Estimates for ideal, clean interfaces

## tetragonal TiGa3(001) on a tantalum nitride (10-10) [P-6m2] substrate
estimated r2SCAN+rVV10 results
work of interfacial separation: 2.36 J/m2

## Fm-3m Rh(100) on I-42m Ag2ZnSnS4(001)
estimated r2SCAN+rVV10 results
remark: this method failed a lab check: work of separation
work of interfacial separation: 2.1 J/m2